# A fitted model's guesses for materials that may not exist

Compound & Space group & Case & Functional & Migration barrier E_m [eV] \\
\hline
Ti3Ge & P42/n & Ti migration by the interstitial mechanism, path: the easiest & ML-r²SCAN on a learned potential's paths & 0.41 \\
SnGeO3 & P4mm & Sn migration by the vacancy mechanism, charge: 2, path: the easiest & ML-r²SCAN on a learned potential's paths & 1.66 \\
Sn11RuO24 & Pmmm & Ru interstitial migration, ion charge: 2, path: the easiest & ML-HSE06 on a learned potential's paths & 1.46 \\
Rb4BiSb(IO3)10 & C2 & O vacancy (V_{O}) diffusion, ion charge: -2, path: the easiest & ML-r²SCAN on a learned potential's paths & 0.74 \\
Mn2Si3 & Cmcm & Si migration by the vacancy mechanism, path: the easiest & ML-r²SCAN on a learned potential's paths & 0.46 \\
AlN & F-43m & Al migration by the vacancy mechanism, charge: 3, path: the easiest & ML-HSE06 on a learned potential's paths & 2.31 \\
MgCdSn2P4 & C2/c & Cd migration by the vacancy mechanism, charge: 2, path: the easiest & ML-r²SCAN on a learned potential's paths & 1.22 \\
Sr3SmRhO6 & R-3c & Sr interstitial migration, ion charge: 2, path: the easiest & ML-r²SCAN on a learned potential's paths & 0.30 \\
Sr2Zn3O5 & Cmmm & Sr vacancy (V_{Sr}) diffusion, ion charge: 2, path: the easiest & ML-r²SCAN on a learned potential's paths & 1.94 \\
Sr4IrO6 & Ima2 & Sr migration by the interstitial mechanism, path: the easiest & ML-r²SCAN on a learned potential's paths & 0.67 \\
ZrTi5In3 & P63/mcm & Ti interstitial migration, path: the easiest & ML-r²SCAN on a learned potential's paths & 0.33 \\
Fe2SbAs & P-4m2 & Fe interstitial migration, path: the easiest & ML-r²SCAN+rVV10 on a learned potential's paths & 0.70 \\
AlCr5Se8 & F-43m & Al vacancy (V_{Al}) diffusion, ion charge: 2, path: the easiest & ML-HSE06 on a learned potential's paths & 1.27 \\
half-Heusler ZrRhBi & - & Zr vacancy (V_{Zr}) diffusion, path: the easiest & ML-HSE06 on a learned potential's paths & 2.45 \\
Na3GdNbO10 & C2/m & Gd vacancy (V_{Gd}) diffusion, ion charge: 3, path: the easiest & ML-r²SCAN on a learned potential's paths & 2.35 \\
RaZrO3 & Pm-3m & O vacancy (V_{O}) diffusion, ion charge: -2, path: the easiest & ML-HSE06 on a learned potential's paths & 0.72 \\